Cs6SrHBr7 (R-3m)
functional: ML-r²SCAN+SOC
Eg (r2SCAN+SOC): 4.04 eV

C10H8Ta2O5 (No. 46)
functional: ML-r²SCAN+SOC
Eg (r2SCAN+SOC): 3.00 eV

Mg2Se3O8 (No. 15)
functional: ML-r²SCAN+SOC
Eg (r2SCAN+SOC): 4.38 eV

Na3GaF6 (No. 148)
functional: ML-r²SCAN+SOC
Eg (r2SCAN+SOC): 7.10 eV

NaLiMnH9 (R-3)
functional: ML-r²SCAN+SOC
Eg (r2SCAN+SOC): 4.00 eV

Na2LiTlF6 (No. 160)
functional: ML-r²SCAN+SOC
Eg (r2SCAN+SOC): 3.91 eV

YFe2N3 (No. 1)
functional: ML-r²SCAN+SOC
Eg (r2SCAN+SOC): 0.71 eV

TlIBr (No. 139)
functional: ML-r²SCAN+SOC
Eg (r2SCAN+SOC): 1.65 eV

KLiAgSbS4 (P31)
functional: ML-r²SCAN+SOC
Eg (r2SCAN+SOC): 1.71 eV

Ra2ZrO4 (I41/acd)
functional: ML-r²SCAN+SOC
Eg (r2SCAN+SOC): 3.73 eV

Ca13H21LiO4 (P1)
functional: ML-r²SCAN+SOC
Eg (r2SCAN+SOC): 3.22 eV

CaPt(CN)4 (I4/m)
functional: ML-r²SCAN+SOC
Eg (r2SCAN+SOC): 3.31 eV

CsOsO3N (Pnma)
functional: ML-r²SCAN+SOC
Eg (r2SCAN+SOC): 3.33 eV

Ba4N2HBr (No. 166)
functional: ML-r²SCAN+SOC
Eg (r2SCAN+SOC): 1.31 eV

CaMgCdCl6 (No. 163)
functional: ML-r²SCAN+SOC
Eg (r2SCAN+SOC): 4.94 eV

KH2PO4 (No. 14)
functional: ML-r²SCAN+SOC
Eg (r2SCAN+SOC): 6.11 eV

SrZrF6 (No. 225)
functional: ML-r²SCAN+SOC
Eg (r2SCAN+SOC): 7.77 eV

TlH2VO4 (P21/m)
functional: ML-r²SCAN+SOC
Eg (r2SCAN+SOC): 3.12 eV

Na2ThTe3 (No. 12)
functional: ML-r²SCAN+SOC
Eg (r2SCAN+SOC): 1.86 eV

LiBaSeS (No. 186)
functional: ML-r²SCAN+SOC
Eg (r2SCAN+SOC): 1.27 eV

PdCl2 (R-3)
functional: ML-r²SCAN+SOC
Eg (r2SCAN+SOC): 1.23 eV

CsZnGaF6 (Imma)
functional: ML-r²SCAN+SOC
Eg (r2SCAN+SOC): 4.81 eV

Sr4ZnO5 (No. 79)
functional: ML-r²SCAN+SOC
Eg (r2SCAN+SOC): 3.19 eV

Na2ScSbTe4 (No. 10)
functional: ML-r²SCAN+SOC
Eg (r2SCAN+SOC): 1.00 eV

Cu2MgO4 (No. 57)
functional: ML-r²SCAN+SOC
Eg (r2SCAN+SOC): 0.68 eV

SrSeS2 (No. 113)
functional: ML-r²SCAN+SOC
Eg (r2SCAN+SOC): 1.63 eV

K2Ca3O6 (No. 12)
functional: ML-r²SCAN+SOC
Eg (r2SCAN+SOC): 3.20 eV

C7H12INO6 (No. 2)
functional: ML-r²SCAN+SOC
Eg (r2SCAN+SOC): 3.25 eV

H34C27SeO11 (P212121)
functional: ML-r²SCAN+SOC
Eg (r2SCAN+SOC): 3.42 eV

Rb2Cs3NaCl6 (No. 12)
functional: ML-r²SCAN+SOC
Eg (r2SCAN+SOC): 5.49 eV

C10H8Cu3I3N2S (No. 2)
functional: ML-r²SCAN+SOC
Eg (r2SCAN+SOC): 1.34 eV

C11F21AgCl4N2 (No. 36)
functional: ML-r²SCAN+SOC
Eg (r2SCAN+SOC): 4.16 eV